A fitted model's guesses (not simulated directly).

We ran ML-PBEsol+SOC on TiIr₄C₅ (I4/mmm) and found that its resistivity ρ at 300 K is 21 μΩ-cm.